two-layer Bi<sub>2</sub>Te<sub>3</sub> by ML-r2SCAN+rVV10 (remark: this method failed a lab check) → work of separation 0.30 J/m²
two-layer TiNbS<sub>4</sub> by ML-r2SCAN+rVV10 (remark: this method failed a lab check) → work of separation 0.35 J/m²
two-layer Re<sub>3</sub>Te<sub>4</sub>Cl by ML-r2SCAN+rVV10 (remark: this method failed a lab check) → work of separation 0.34 J/m²
bilayer Na2Sn(OH)6 by ML-r2SCAN+rVV10 (remark: this method failed a lab check) → work of separation 0.43 J/m²
two-layer Hf<sub>3</sub>Se<sub>2</sub> by ML-r2SCAN+rVV10 (remark: this method failed a lab check) → work of separation 0.50 J/m²
two-layer Nb<sub>4</sub>Co<sub>2</sub>NiSe<sub>12</sub> by ML-r2SCAN+rVV10 (remark: this method failed a lab check) → work of separation 0.35 J/m²
two-layer Fe<sub>2</sub>Te<sub>6</sub>I by ML-r2SCAN+rVV10 (remark: this method failed a lab check) → work of separation 0.34 J/m²
two-layer AcTe<sub>2</sub>Se by ML-r2SCAN+rVV10 (remark: this method failed a lab check) → work of separation 0.36 J/m²
two-layer LaHBr<sub>2</sub> by ML-r2SCAN+rVV10 (remark: this method failed a lab check) → work of separation 0.21 J/m²
two-layer AlTe by ML-r2SCAN+rVV10 (remark: this method failed a lab check) → work of separation 0.21 J/m²
two-layer MnSeO<sub>3</sub> by ML-r2SCAN+rVV10 (remark: this method failed a lab check) → work of separation 0.37 J/m²
bilayer Sb2SSe2 by ML-r2SCAN+rVV10 (remark: this method failed a lab check) → work of separation 0.30 J/m²
bilayer (BrO)2TeO4 by ML-r2SCAN+rVV10 (remark: this method failed a lab check) → work of separation 0.32 J/m²
bilayer Mg(OH)2 by ML-r2SCAN+rVV10 (remark: this method failed a lab check) → work of separation 0.55 J/m²
two-layer Nb<sub>2</sub>PtSe<sub>6</sub> by ML-r2SCAN+rVV10 (remark: this method failed a lab check) → work of separation 0.35 J/m²
bilayer SnNSeH3O3 by ML-r2SCAN+rVV10 (remark: this method failed a lab check) → work of separation 0.40 J/m²
two-layer NiBr<sub>2</sub> by ML-r2SCAN+rVV10 (remark: this method failed a lab check) → work of separation 0.22 J/m²
bilayer HfTe3 by ML-r2SCAN+rVV10 (remark: this method failed a lab check) → work of separation 0.38 J/m²
two-layer WAg<sub>2</sub>S<sub>4</sub> by ML-r2SCAN+rVV10 (remark: this method failed a lab check) → work of separation 0.24 J/m²
two-layer MnSb<sub>2</sub>Te<sub>4</sub> by ML-r2SCAN+rVV10 (remark: this method failed a lab check) → work of separation 0.31 J/m²
two-layer Nb<sub>2</sub>PdSe<sub>6</sub> by ML-r2SCAN+rVV10 (remark: this method failed a lab check) → work of separation 0.35 J/m²
bilayer AgSH by ML-r2SCAN+rVV10 (remark: this method failed a lab check) → work of separation 0.38 J/m²
two-layer MoNiTeO<sub>6</sub> by ML-r2SCAN+rVV10 (remark: this method failed a lab check) → work of separation 0.52 J/m²
bilayer CuF(OH) by ML-r2SCAN+rVV10 (remark: this method failed a lab check) → work of separation 0.86 J/m²
bilayer ReLi2Cl6 by ML-r2SCAN+rVV10 (remark: this method failed a lab check) → work of separation 0.22 J/m²
two-layer MgCu<sub>3</sub>Cl<sub>2</sub>(OH)<sub>6</sub> by ML-r2SCAN+rVV10 (remark: this method failed a lab check) → work of separation 0.74 J/m²
bilayer CsNbCl6 by ML-r2SCAN+rVV10 (remark: this method failed a lab check) → work of separation 0.22 J/m²
two-layer Cu<sub>2</sub>SbTe<sub>2</sub> by ML-r2SCAN+rVV10 (remark: this method failed a lab check) → work of separation 0.39 J/m²
two-layer Ti<sub>2</sub>MoSe<sub>6</sub> by ML-r2SCAN+rVV10 (remark: this method failed a lab check) → work of separation 0.34 J/m²
two-layer TaS<sub>2</sub>Br<sub>2</sub> by ML-r2SCAN+rVV10 (remark: this method failed a lab check) → work of separation 0.22 J/m²
two-layer TaRuS<sub>4</sub> by ML-r2SCAN+rVV10 (remark: this method failed a lab check) → work of separation 0.36 J/m²
two-layer LaBr<sub>3</sub> by ML-r2SCAN+rVV10 (remark: this method failed a lab check) → work of separation 0.29 J/m²